Estimates for ideal, clean interfaces

Q: What does ML-predicted r2SCAN+rVV10 give for a film of R-3 MgPSe3 (0001) on P63/mmc tungsten diselenide (0001)?
A: The ideal work of separation is 0.27 J/m^2.

Q: What does ML-predicted r2SCAN+rVV10 give for I-42d AgGaTe2(110) on R-3m RbSmS2(10-14)?
A: The ideal work of separation is 0.45 J/m^2.

Q: What does ML-predicted r2SCAN+rVV10 give for a film of P21/m vanadium pentoxide (001) on Aea2 Si2CN4 (100)?
A: The ideal work of separation is 0.49 J/m^2.

Q: What does ML-predicted r2SCAN+rVV10 give for a film of Pm-3m HoTl (110) on P63/mmc magnesium (10-10)?
A: The ideal work of separation is 1.57 J/m^2.